Learned estimates of DFT results for known or invented materials (not simulated directly):

Formula	Symmetry	System	Functional	Result
Ti6Tl4Te2C3	No. 215	(311) surface plane	ML-RPBE	adsorption energy of C by RPBE 2.5 eV
TaZn2Ge	P4/mmm	(111) surface	an ML model of the study of adsorption in HSE06 (starting from r2SCAN's structures)	adsorption energy of CH3 by HSE06 0.5 eV
Mg-Ag-Zn compound Mg4Ag2Zn3	No. 164	(0001) surface plane	ML-RPBE	adsorption energy of CO by RPBE -0.2 eV
magnesium lanthanum bismuth nitride (Mg36La4BiN3)	No. 164	(0001) surface plane	ML-RPBE	adsorption energy of CO by RPBE -0.5 eV